Estimated by a model fitted to DFT

## P-6m2 MoP(0001) on an Imm2 SrSi6N8(110) substrate
surrogate r²SCAN+rVV10 results
remark: this method failed a lab check: work of separation
work of separation: 3.86 J/m²

## Nb(110) in contact with SiO2(001) (α-cristobalite type)
surrogate r²SCAN+rVV10 results
remark: this method failed a lab check: a work of adhesion's change between two substrates
work of separation: 2.85 J/m²